These notes report only estimates from a machine-learned model of what the named methods would give, not calculations or measurements. Some random noise has been added.

For reference, the ML-predicted DFT-HSE06 defect-defect binding energy for the Sb_Mo substitutional defect and the Hf adatom in adjacent positions in the monolayer MoS2 lattice (remark: all defects neutral) is 4.9 eV.
ML-predicted DFT-HSE06 predicts the neutral complex binding energy for Bi on the Mo sublattice directly beside the C_Mo substitutional defect in monolayer MoS2 to be 1.27 eV.
The ML-predicted DFT-HSE06 value of the complex binding energy for neutral defects (positive if bound) for the Pd$_\text{Sc}$–Hf$_\text{Sc}$ complex in cubic scandium oxide is about 0.83 eV.
[ML-predicted DFT-HSE06] The binding energy (positive if they attract) (between neutral defects) for a vacancy of Al next to B on Al's site in rhombohedral LaAlO3 (R-3c) is 0.75 eV.
Density functional theory with ML-predicted DFT-HSE06 puts the binding energy (positive if they attract) (between neutral defects) for the S-N pair (S(i)–N(i)) in diamond (C) at 5.8 eV.
Method: ML-predicted DFT-HSE06; property: pairing energy (energy released on pairing) for neutral pair from neutral constituents; structure: Cr(Hf)–Pd(i) in o-hafnium oxide (Pca21, #29); value: 5.60 eV.
For a system consisting of a defect pair of substitutional N on the O site and vanadium in an interstitial position in bixbyite In2O3 (Ia-3), the ML-predicted DFT-HSE06 binding energy E_b for neutral defects (energy cost of separating the pair) is about 3.75 eV.
We report the ML-predicted DFT-HSE06 association energy (neutral defects, positive if bound) for Si on O's site next to interstitial Fe in tetragonal SrTiO3 (I4/mcm) as about 3.2 eV.
Checked the ML-predicted DFT-HSE06 binding energy E$_{b}$ (energy cost of separating the pair) for neutral pair from neutral constituents for the Br$_{Se}$-Nb$_{W}$ associate in 2H-tungsten diselenide and got 1.43 eV.
The binding energy (positive if they attract) (between neutral defects) for the niobium interstitial paired with molybdenum at the aluminum position in corundum (Al2O3), according to ML-predicted DFT-HSE06, is 4.1 eV.
Turning to a silver–gold defect pair (Ag_Ca–Au_i) in cubic CaF2, the ML-predicted DFT-HSE06 binding energy of the complex (neutral pair from neutral constituents, energy cost of separating the pair) amounts to about 2.6 eV.
Our ML-predicted DFT-HSE06 estimate of the E_bind (isolated defects minus complex) for neutral defects for a complex of an antimony atom occupying a boron lattice site and a bismuth atom occupying a nitrogen lattice site in h-BN is 1.9 eV.
In the ML-predicted DFT-HSE06 description of As incorporated on the F sublattice next to an interstitial Ru atom in cubic calcium fluoride, the pairing energy (energy cost of separating the pair) for neutral pair from neutral constituents is 5.4 eV.
